Machine-learning estimates, not calculations

Crystal & Space group & System & Method & Remark & Result \\
\hline
m-hafnia & - & Ca substitutional on Hf neighboring the N interstitial & surrogate DFT-HSE06 & shallow levels aren't counted & transition level above valence band (+3/+1) 0.55 eV \\
zirconium dioxide & P4$_2$/nmc & O-vacancy-assisted migration of O-site S, tetragonal, 2+ charge state & estimated DFT-r2SCAN & - & migration barrier 1.49 eV \\
4H-silicon carbide & - & N interstitial neighboring the Na interstitial & surrogate DFT-HSE06 & shallow levels aren't counted & transition level above valence band (+1/0) 1.28 eV \\
Al2O3 & R-3c & Mg migration by the interstitial mechanism, corundum, charge 0 & ML-predicted DFT-r2SCAN & - & migration barrier 1.98 eV \\